Estimated by a model fitted to DFT

estimated HSE06 predicts that the Be(Al)–W(Al) center in α-Al2O3 (remark: shallow levels aren't counted) has a (-1/-2) thermodynamic transition level above the valence band edge of 7.03 eV.

surrogate HSE06 gives the V(Hf)–Cu(i) center in monoclinic HfO2 [P21/c, no. 14] (remark: shallow levels aren't counted) a (+1/-1) thermodynamic transition level above the valence band edge of 1.42 eV.

ML-estimated HSE06 predicts that the Ga(Si)–N(i) center in 4H-CSi (remark: shallow levels aren't counted) has a (+1/0) thermodynamic transition level above the valence band edge of 0.53 eV.

ML-estimated HSE06 gives C on N's site next to interstitial F in h-BN [P63/mmc] (remark: shallow levels aren't counted) a (0/-1) thermodynamic transition level above the valence band edge of 3.09 eV.